{"compound": "triclinic potassium magnesium mercury arsenide K3Mg8Hg4As9", "space_group": "No. 2", "method": "ML-HSE06", "estimated smallest direct band-gap energy Eg,dir [eV]": 1.0}
{"compound": "CaAu2GeSe4", "space_group": "I222", "system": "at 300 K", "method": "ML-r2SCAN", "lattice thermal conductivity including grain-boundary scattering (100 nm grains) [W/(m·K)]": 0.7}
{"compound": "K2Ge2UTe6", "space_group": "C2/m", "method": "ML-r2SCAN+rVV10 shifted to the HSE06 gap", "birefringence at 589 nm": 1.0}
{"compound": "tetragonal Y4Cu4O4Se3Ru", "space_group": "No. 99", "method": "ML-r2SCAN", "effective e33 along the optimum direction [C/m2]": 0.3}
{"compound": "hexagonal zirconium monophosphide (ZrP)", "space_group": "No. 194", "method": "ML-r2SCAN", "width of the widest forbidden frequency range between phonon bands [1/cm]": 59}
{"compound": "monoclinic intermetallic SrMg3Al2", "space_group": "No. 12", "method": "ML-r2SCAN", "bulk resistivity × electron mean free path [×10⁻¹⁶ Ω m²]": 22}
{"compound": "orthorhombic hafnium manganese oxide Hf3MnO", "space_group": "No. 63", "method": "ML-r2SCAN", "second-order elastic constant C11 [GPa]": 260}
{"compound": "monoclinic C6H8CdN10S2", "space_group": "No. 14", "method": "ML-r2SCAN+rVV10 shifted to the HSE06 gap", "optical absorption edge at 1 μm⁻¹ (direct transitions only) [eV]": 4.8}
{"compound": "tetragonal Ba2Sr2As2O", "space_group": "No. 139", "method": "ML-r2SCAN+rVV10 and r2SCAN", "electron Fröhlich parameter αe": 1.2}
{"compound": "Al3Sc(111) on Sb2O3(100) (valentinite structure)", "method": "ML-r2SCAN+rVV10", "interface spacing [angstrom]": 2.5}
{"compound": "hexagonal H35C29Cl3O8", "space_group": "No. 176", "method": "ML-r2SCAN+rVV10", "estimated E_gap with SO coupling [eV]": 3.2}
{"compound": "triclinic barium molybdenum nitride Ba2MoN3", "space_group": "No. 2", "method": "ML-r2SCAN", "ω_max [1/cm]": 839}
{"compound": "monoclinic La6GeTe2S3", "space_group": "No. 12", "method": "ML-r2SCAN+rVV10", "R at the reflectance dip [%]": 21}
{"compound": "Sc4CoRh2", "space_group": "R-3m", "method": "ML-r2SCAN", "tensile modulus [GPa]": 103}
{"compound": "amorphous hafnium zirconium tantalum silicon oxide (Hf0.54Zr0.33Ta0.09Si0.04O2.045)", "method": "ML-r2SCAN+rVV10", "remark": "a learned potential made the glass", "mean cation coordination number": 6.3}
{"compound": "rhombohedral intermetallic LaTa2Ni9", "space_group": "No. 166", "method": "ML-r2SCAN", "ρλ product along the best axis [×10⁻¹⁶ Ω m²]": 16}
{"compound": "tetragonal potassium lithium selenide KLiSe", "space_group": "No. 129", "method": "ML-r2SCAN+rVV10", "zero-point vibrational energy (ZPVE) [meV atom⁻¹]": 34}
{"compound": "orthorhombic intermetallic GdPdGa", "space_group": "No. 62", "method": "ML-r2SCAN", "bulk resistivity × electron mean free path [×10⁻¹⁶ Ω m²]": 19}
{"compound": "SbAsN2", "space_group": "Cm", "method": "ML-r2SCAN+rVV10", "F_vib including zero-point energy at 100 K [meV atom⁻¹]": 61}
{"compound": "monoclinic Ba4SbPBr2", "space_group": "No. 10", "method": "ML-r2SCAN+rVV10", "DOS effective mass md* of the conduction band [m_0]": 0.8}
{"compound": "Ti11ReB24", "space_group": "R-3m", "method": "ML-r2SCAN", "ρλ product along the best axis [×10⁻¹⁶ Ω m²]": 16}
{"compound": "tetragonal intermetallic Pt15Zn4Sn", "space_group": "No. 123", "method": "ML-r2SCAN", "second-order elastic constant C11 [GPa]": 299}
{"compound": "monoclinic CsIrAs2Se6", "space_group": "No. 12", "method": "ML-rev-vdW-DF2", "total magnetic moment per atom [Bohr magnetons per atom]": 0.00}
{"compound": "SbTeAt", "space_group": "P3m1", "method": "ML-r2SCAN + spin-orbit coupling", "r2SCAN+SOC band gap [eV]": 0.3}